README: all listed values are machine-learned estimates of what the stated method would give and should not be cited as calculations or measurements. Some random noise has been added.

The ML-HSE06 data give the pair stabilization energy (energy saved by combining two neutral defects into a neutral complex) for the S-on-Ge substitution in the first coordination shell of one Pt atom in an interstitial position in SiGe as about 1.4 eV.
The neutral-state binding energy for the N_Ge substitutional defect paired with substitutional C on the Si site at nearest-neighbour distance in SiGe, ordered as zinc blende (the real alloy is random), according to ML-HSE06, is 0.92 eV.
At the ML-r2SCAN level, the segregation energy per dopant atom for an extra Pd atom between lattice sites at the Cu3Se2/Si(001) interface (remark: an idealized interface) is about -1.06 eV.
If ML-HSE06 is used for substitutional Bi on the Ge site and one vanadium atom in an interstitial position on neighbouring sites in germanium, the resulting neutral-state binding energy is 0.59 eV.
As for the La(111)/MnP-type PdSi(011) boundary decorated with 0.70 ML of Si (remark: not checked against measurements), the relaxed separation work with ML-r2SCAN comes out at 1.80 J/m².
For reference, the ML-HSE06 pairwise binding energy for the Al_Ge substitutional defect next to an extra Zn atom between lattice sites in SiGe, ordered as zinc blende (the real alloy is random) (remark: all defects neutral) is about 1.6 eV.
The value we adopt for the ML-r2SCAN energy of segregation (dopant at the optimal interface site minus dopant in the semiconductor) of a single B interstitial at the interface that Si(110) forms with In (remark: an idealized interface) is -2.6 eV.
We consider zinc-blende CdTe containing Ge substituting for Cd and interstitial Hf as nearest neighbours, for which the ML-HSE06 defect binding energy (pair and separate parts all uncharged, positive means bound) is 1.5 eV.
The entry for the N_O substitutional defect next to the Bi_O substitutional defect in α-quartz SiO2 records the ML-HSE06 pair binding energy (neutral charge states, negative if unbound) as 1.98 eV.
Within the ML-r2SCAN approximation, the interfacial segregation energy (energy at the preferred interface site, taking the semiconductor interior as zero) for an interstitial Au atom at the interface of Si(001) with an overlayer of ScNiSi (remark: an idealized interface) takes the value -2.76 eV.
The ML-r2SCAN+rVV10 value of the relaxed adhesion energy (work per area to split the interface, minimized over which surface keeps the impurity) for an interface holding Cl at an areal density of 9.5 nm^-2 between W(110) and α-cristobalite-type SiO2(111) (remark: this method failed a lab check: a work of adhesion's change between two substrates) is 0.4 J/m2.
